Values estimated by a neural network for possibly hypothetical materials:

According to ML-HSE06, an O_{i} center in Mg5CdO6 [C2/m] (remark: further charges may be stable) has an E(0/+) - E_VBM of 0.39 eV.

According to ML-HSE06, Se on Sb's site in LiSbF6 [R-3] (remark: further charges may be stable) has an E(0/+) - E_VBM of 3.70 eV.

According to ML-r2SCAN+rVV10 with HSE06 band edges, a Sb_{i} center in YVCo2Sb2 [Pmn21] (remark: further charges may be stable) has an E(0/+) - E_VBM of 0.81 eV.

According to ML-HSE06, a V_{C} center in TmAl3C3 [P63/mmc] (remark: further charges may be stable; 4f levels left out) has an E(0/+) - E_VBM of 0.68 eV.

According to ML-DD-RSH-CAM, a Pr_{Mg} center in MgZnSe2 [I-42d] (remark: further charges may be stable; 4f levels left out) has an E(0/+) - E_VBM of 3.52 eV.

At the ML-HSE06 level, a vanadium substitutional on Ir in Sc2Ga5IrO12 [P-1] (remark: further charges may be stable) shows an E(0/+) - E_VBM of 0.92 eV.

According to ML-HSE06, interstitial Te in CdBe3Te4 [P-43m] (remark: further charges may be stable) has an E(0/+) - E_VBM of 0.41 eV.

At the ML-HSE06 level, a F_{i} center in BaTe2F10 [C2/c] (remark: further charges may be stable) shows an E(0/+) - E_VBM of 2.13 eV.

At the ML-HSE06 level, a N_{O} center in Ca3SiO [Imma] (remark: further charges may be stable) shows an E(0/+) - E_VBM of 0.01 eV.

According to ML-DD-RSH-CAM, N vacancy in MgGeAsN [Cc] (remark: further charges may be stable) has an E(0/+) - E_VBM of 1.18 eV.

At the ML-DD-RSH-CAM level, a Se_{Zn} center in HgZnSe2 [Pmn21] (remark: further charges may be stable) shows an E(0/+) - E_VBM of 0.38 eV.

According to ML-HSE06, a Ru_{Sn} center in Na3Sn2ClF6 [R-3c] (remark: further charges may be stable) has an E(0/+) - E_VBM of 1.33 eV.

At the ML-r2SCAN+rVV10 with HSE06 band edges level, a Fr_{In} center in InGaS3 [Cmc21] (remark: further charges may be stable) shows an E(0/+) - E_VBM of 0.72 eV.

At the ML-r2SCAN+rVV10 with HSE06 band edges level, a S_{Pb} center in Pb2NpS4 [Pbam] (remark: further charges may be stable) shows an E(0/+) - E_VBM of 0.40 eV.

According to ML-r2SCAN with HSE06 band edges, Se on O's site in Sn5W8O22 [P63/m] (remark: further charges may be stable) has an E(0/+) - E_VBM of 0.31 eV.

At the ML-HSE06 level, Si on As's site in CuAsO4 [C2/m] (remark: further charges may be stable) shows an E(0/+) - E_VBM of 0.39 eV.

At the ML-r2SCAN with HSE06 band edges level, a V_{N} center in C6H5N5 [P-1] (remark: further charges may be stable) shows an E(0/+) - E_VBM of 1.09 eV.

According to ML-r2SCAN with HSE06 band edges, interstitial H in Mg6Ta2BeCrO14 [C2] (remark: further charges may be stable) has an E(0/+) - E_VBM of 2.26 eV.

According to ML-r2SCAN with HSE06 band edges, a Mg_{Cu} center in Ag3Cu3P2S8 [P1] (remark: further charges may be stable) has an E(0/+) - E_VBM of 2.18 eV.

At the ML-r2SCAN with HSE06 band edges level, a V_{O} center in AgAlO2 [R-3m] (remark: further charges may be stable) shows an E(0/+) - E_VBM of 1.61 eV.

At the ML-DD-RSH-CAM level, interstitial H in BaSnS3 [Pnma] (remark: further charges may be stable) shows an E(0/+) - E_VBM of 1.91 eV.

At the ML-HSE06 level, a La_{Sr} center in Sr3GaN3 [P63/m] (remark: further charges may be stable) shows an E(0/+) - E_VBM of 1.40 eV.

At the ML-HSE06 level, an O_{i} center in MgTa2Nb2ZnO12 [Cm] (remark: further charges may be stable) shows an E(0/+) - E_VBM of 1.47 eV.

At the ML-r2SCAN with HSE06 band edges level, a Zr_{Sc} center in MgSc2Ga2S6 [Fd-3m] (remark: further charges may be stable) shows an E(0/+) - E_VBM of 1.07 eV.

At the ML-r2SCAN+rVV10 with HSE06 band edges level, a Se_{P} center in Ca3AsP [C2/c] (remark: further charges may be stable) shows an E(0/+) - E_VBM of 1.81 eV.

According to ML-HSE06, substitutional Mn on the Y site in y-Y2Si2O7 (remark: further charges may be stable) has an E(0/+) - E_VBM of 0.85 eV.

At the ML-HSE06 level, F on Se's site in HgCd2Se2S [Cmc21] (remark: further charges may be stable) shows an E(0/+) - E_VBM of 1.20 eV.

At the ML-HSE06 level, a S_{Na} center in Na2Re3S6 [C2/c] (remark: further charges may be stable) shows an E(0/+) - E_VBM of 0.55 eV.

At the ML-HSE06 level, a Cl_{S} center in Ir2S3 [Pbcn] (remark: further charges may be stable) shows an E(0/+) - E_VBM of 1.58 eV.

According to ML-HSE06, a V_{As} center in Mg2Ti2As3P [C2] (remark: further charges may be stable) has an E(0/+) - E_VBM of 0.92 eV.

According to ML-HSE06, interstitial C in GaGeCO6 [Cmce] (remark: further charges may be stable) has an E(0/+) - E_VBM of 2.60 eV.

According to ML-r2SCAN with HSE06 band edges, a Li_{Mg} center in schafarzikite-type MgSb2O4 (remark: further charges may be stable) has an E(0/+) - E_VBM of 0.27 eV.